# Estimates from a network trained on simulations for possibly hypothetical materials (not simulated directly)

We ran ML-r2SCAN meta-GGA on Pt3Pb on ZnO(0001) and found that its interfacial energy is 0.8 J m⁻².